Machine-learning estimates, not calculations

diamond cubic Si (space group Fd-3m), Ag on Si's site next to interstitial C / ML-estimated HSE / Eb for neutral pair from neutral constituents (positive if bound) 1.44 eV
2H-AlN, Fe(Al)–H(i) pair / surrogate HSE / Eb for neutral pair from neutral constituents (positive if bound) 2.35 eV
beta-Ga2O3 (space group C2/m), C on Ga's site next to Ti on Ga's site / estimated HSE / Eb for neutral pair from neutral constituents (positive if bound) 0.31 eV
BN (space group F-43m), C on N's site next to interstitial Fe / surrogate HSE / Eb for neutral pair from neutral constituents (positive if bound) 4.7 eV
HfZrO4 (space group Pc), Ca on Hf's site next to Ga on Hf's site, an ordered alloy / ML-estimated HSE / Eb for Ca(Hf)′′ + Ga(Hf)′ → (Ca(Hf)-Ga(Hf))′′′ (positive if bound) -0.13 eV
α-quartz SiO2, Li(Si)–Zn(Si) pair / estimated HSE / Eb for neutral pair from neutral constituents (positive if bound) 3.36 eV
polar orthorhombic HfO2 (space group Pca21, orthorhombic), As(O)–Mg(Hf) pair / ML-estimated HSE / Eb for As(O)^{•} + Mg(Hf)′′ → (As(O)-Mg(Hf))′ (positive if bound) 1.11 eV
sinoite (Si2N2O), Mg(Si)–V(Si) pair / ML-estimated HSE / Eb for Mg(Si)′′ + V(Si)′′′′ → (Mg(Si)-V(Si))′′′′′′ (positive if bound) -2.7 eV